Neural-network predictions for real and hypothetical materials (not simulated directly).

Calculations on YbPdAl (Pnma) with ML-DFT (r2SCAN) yield an estimated band gap of 0.00 eV.
With ML-DFT (r2SCAN), we obtain for amorphous SiO<sub>2</sub>/HfO<sub>2</sub> with a mixed-oxide dipole layer (50% Y, 50% P) (remark: a learned potential made the glass; this method failed a lab check; the HfO2 is largely crystalline) a threshold shift of -0.328 V.
With ML-DFT (r2SCAN), we obtain for amorphous Al-Si-Ta-O-N (cation ratio Al:Si:Ta = 71:25:4, N/(N+O) = 0.14) (remark: a learned potential made the glass) an estimated gap with tail states of 3.53 eV.
With ML-DD-RSH-CAM, we obtain for Ge on Zr's site in ZrGe3O8 (Immm) (remark: further charges may be stable) a transition level above valence band (+1/0) of 1.10 eV.
With ML-DFT (r2SCAN), we obtain for BaMgNb<sub>4</sub>Zn<sub>2</sub>Si<sub>3</sub> (P4/mmm, #123) a plasma frequency of 2.96 eV.
With ML-r2SCAN+rVV10, we obtain for amorphous Ge–Te–Se (30 at.% Ge, 16 at.% Te and 54 at.% Se) (remark: a learned potential made the glass) a Young's modulus of 16.3 GPa.
Calculations on interstitial O in Al3O4(OH) (Pmmn) with ML-r2SCAN with HSE06 band edges (remark: further charges may be stable) yield a transition level above valence band (0/-1) of 3.62 eV.
Calculations on Sc2Nb2Co (I4/mmm) with ML-DFT (r2SCAN) yield a plasma frequency of 3.71 eV.
With ML-hybrid DFT (HSE06), we obtain for Sc<sub>2</sub>VNi<sub>2</sub>SnTe<sub>6</sub> (P6<sub>3</sub>/mcm, #193) an estimated band gap of 0.00 eV.
Calculations on ThO<sub>2</sub>(210) (Pbca, #61) with ML-DFT (r2SCAN) yield an ionization energy of 5.98 eV.
With ML-r2SCAN+rVV10, we obtain for Rb<sub>2</sub>Mn<sub>3</sub>Te<sub>3</sub>Se<sub>3</sub> (R3, #146) a bulk modulus of 23.0 GPa.
With ML-DFT (r2SCAN), we obtain for BaMgScInO<sub>4</sub> (P2<sub>1</sub>/c, #14) a mean electron mass of 0.79 m_e.
Calculations on K<sub>3</sub>Nd(C<sub>2</sub>O<sub>4</sub>)<sub>3</sub>·3H<sub>2</sub>O (P-1, #2) with ML-DFT (r2SCAN) yield an energy of formation of -1.61 eV/atom.
With ML-DFT (r2SCAN), we obtain for In<sub>2</sub>Ga<sub>2</sub>Te<sub>3</sub>Se<sub>3</sub> (P-1, #2) an electronic permittivity by r2SCAN of 7.65.
Calculations on a scandium-for-bismuth substitution in BiTlTe<sub>3</sub> (R3m, #160) with ML-r2SCAN+rVV10 with HSE06 band edges (remark: further charges may be stable) yield a transition level above valence band (0/-1) of 0.71 eV.
Calculations on trigonal SrMg<sub>2</sub>Sb<sub>2</sub>(0001) deposited on trigonal SrMg<sub>2</sub>As<sub>2</sub>(10-11), coincidence cell 2 with ML-r2SCAN+rVV10 with HSE06 band edges yield a valence offset (film less substrate) of 0.46 eV.
With ML-r2SCAN with HSE06's shift, we obtain for amorphous Nb59Hf41 oxide (remark: a learned potential made the glass; this method failed a lab check) an estimated Tauc gap of 4.27 eV.
With ML-hybrid DFT (HSE06), we obtain for Cs<sub>3</sub>GdV<sub>2</sub>O<sub>8</sub> (P-3m1, #164) an estimated band gap of 4.98 eV.
Calculations on TiThN<sub>2</sub> (P6<sub>3</sub>/mmc, #194) with ML-DFT (r2SCAN) yield an estimated band gap of 0.00 eV.
With ML-r2SCAN+rVV10, we obtain for Cs<sub>2</sub>La<sub>3</sub>HfAg<sub>3</sub>S<sub>9</sub> (P-1, #2) a shear modulus of 21.0 GPa.
Calculations on a β-Al<sub>0.25</sub>In<sub>0.25</sub>Ga<sub>1.5</sub>O<sub>3</sub>/β-(Al<sub>0.75</sub>In<sub>0.25</sub>)<sub>2</sub>O<sub>3</sub> heterostructure, coherently strained to (001)-oriented β-Ga<sub>2</sub>O<sub>3</sub> with an ML model of a dielectric-dependent hybrid+SOC (remark: this method failed a lab check) yield a hole barrier from the first layer into the second of 0.29 eV.
With ML-r2SCAN+U, we obtain for MoSb<sub>2</sub>O<sub>7</sub> (Pa-3, #205) a hole mass of 6.4 m_e.
With ML-DFT (r2SCAN), we obtain for crystalline WZrC2 on amorphous ZrO2 (remark: a learned potential made the glass; this method failed a lab check) an effective work function of 3.93 eV.
With ML-hybrid DFT (HSE06), we obtain for Se vacancy in Fe3NbSe2S2 (Cmm2) (remark: further charges may be stable) a transition level above valence band (0/-1) of 1.50 eV.
Calculations on RbNbO(P<sub>2</sub>O<sub>7</sub>) (P2<sub>1</sub>/c, #14) with ML-hybrid DFT (HSE06) yield an estimated band gap of 4.92 eV.
With ML-DFT (r2SCAN), we obtain for amorphous SiO<sub>2</sub>/HfO<sub>2</sub> with a mixed-oxide dipole layer (75% Ho, 25% Lu) (remark: a learned potential made the glass; this method failed a lab check; the HfO2 is largely crystalline) a threshold shift of -0.314 V.
With ML-DFT (r2SCAN), we obtain for Ag<sub>2</sub>ZnO<sub>4</sub> (Fd-3m, #227) an estimated band gap of 0.09 eV.
Calculations on amorphous Si-Al-Sr-O-N (cation ratio Si:Al:Sr = 74:17:9, N/(N+O) = 0.3) with ML-DFT (r2SCAN) (remark: a learned potential made the glass) yield a formation energy of -2.36 eV/atom.
With ML-DFT (r2SCAN), we obtain for Ca<sub>8</sub>Mg<sub>2</sub>Pt (C2/m, #12) a bulk modulus of 23.8 GPa.
With ML-hybrid DFT (HSE06), we obtain for Ag<sub>2</sub>MnTeO<sub>6</sub> (P-31c, #163) an electronic permittivity of 5.05.
With ML-hybrid DFT (HSE06), we obtain for NbNiAl (Amm2, #38) an estimated band gap of 0.00 eV.
With ML-G0W0 with spin-orbit coupling, we obtain for Y<sub>2</sub>Ti<sub>4</sub>SnSe<sub>12</sub> (P-1, #2) an estimated band gap of 0.96 eV.